Tl2AgI3 [Pnnm] by ML-r2SCAN+rVV10 → effective mass of a hole (m*$_{h}$) 0.99 m₀
Mg3NiF8 [Ama2] by ML-r2SCAN meta-GGA → effective mass of a hole (m*$_{h}$) 20.0 m₀